According to ML-r2SCAN+rVV10, CuS5Zn4 (Imm2) has a shear modulus of 27.6 GPa.